Surrogate-model predictions

Within ML-estimated r2SCAN, Zn(i) diffusion in ZrO2 (space group P21/c) (monoclinic, neutral charge state) is found to have a migration barrier of 2.17 eV.
A defect pair of a substitutional Zn impurity at the C site and a substitutional As impurity at the Si site in 4H-SiC was studied in ML-predicted HSE06, where its pair binding energy ((As(Si)–Zn(C))⁻ from As(Si)⁺ + Zn(C)²⁻, positive means attraction) equals 1.64 eV.
Se(i) diffusion in Si (neutral charge state) was studied in estimated r2SCAN, where its migration barrier equals 1.42 eV.
Within estimated HSE06, diffusion of the W(Al)-V(Al) complex in Al2O3 (space group C2/m) (θ-phase, 2- charge state) is found to have a migration barrier of 2.97 eV.
A defect pair of a substitutional Ga impurity at the In site and a substitutional Be impurity at the In site in bixbyite In2O3 (space group Ia-3) was studied in ML-estimated HSE06, where its pair binding energy ((Be(In)–Ga(In))⁻ from Be(In)⁻ + Ga(In)⁰, positive means attraction) equals -0.01 eV.
Within ML-estimated HSE06, Ta on Ga's site next to a vacancy of Ga in zinc-blende GaP (space group F-43m) is found to have a pair binding energy ((Ta(Ga)–V(Ga))⁰ from Ta(Ga)²⁺ + V(Ga)²⁻, positive means attraction) of 1.68 eV.
A defect pair of the N vacancy and a substitutional Cu impurity at the Ga site in GaN was studied in ML-predicted HSE06, where its pair binding energy ((Cu(Ga)–V(N))⁰ from Cu(Ga)⁻ + V(N)⁺, positive means attraction) equals 1.78 eV.
Within ML-HSE06, Y(i) diffusion in BN (space group P63/mmc) (hexagonal, 3+ charge state) is found to have a migration barrier of 0.79 eV.
A defect pair of interstitial Cu and a substitutional Al impurity at the B site in cubic BAs (space group F-43m) was studied in surrogate HSE06 (remark: shallow levels aren't counted), where its (+/-) level relative to the valence band maximum equals 1.7 eV.
Within ML-HSE06, a defect pair of interstitial Na and interstitial H in diamond (C) (remark: shallow levels aren't counted) is found to have a (+/0) level relative to the valence band maximum of 2.27 eV.
Within surrogate HSE06, a defect pair of an O interstitial and a substitutional Li impurity at the Ga site in beta-Ga2O3 is found to have a pair binding energy ((Li(Ga)–O(i))⁻ from Li(Ga)⁻ + O(i)⁰, positive means attraction) of 1.59 eV.
Within ML-predicted HSE06, a defect pair of interstitial Ni and a substitutional Sb impurity at the Ce site in cubic CeO2 is found to have a pair binding energy ((Sb(Ce)–Ni(i))²⁺ from Sb(Ce)⁺ + Ni(i)⁺, positive means attraction) of 0.4 eV.
Within ML-HSE06, a defect pair of a Ga-on-As antisite defect and a substitutional Al impurity at the Ga site in CuAu-I ordered In0.5Ga0.5As (alloy in an ordered configuration) (remark: shallow levels aren't counted) is found to have a (+/0) level relative to the valence band maximum of 0.12 eV.
Ta migration by the interstitial mechanism in GaAs (space group F-43m) (zinc-blende, charge +4) was studied in ML-predicted r2SCAN, where its migration barrier equals 2.04 eV.
Br on N's site next to Li on Al's site in wurtzite AlN (space group P63mc) was studied in ML-predicted HSE06, where its pair binding energy ((Br(N)–Li(Al))⁺ from Br(N)²⁺ + Li(Al)⁻, positive means attraction) equals 2.32 eV.
Within estimated HSE06, Nb on Hf's site next to interstitial K in monoclinic HfO2 (space group P21/c) (remark: shallow levels aren't counted) is found to have a (0/-) level relative to the valence band maximum of 5.65 eV.